Calculated results with some random noise added

α-GaN, first-neighbour pair formed by the Fe_Ga substitutional defect and one Sn atom in place of a host Ga atom / approximate HSE06 / ε(+1/0) referenced to the valence band edge: 2.75 eV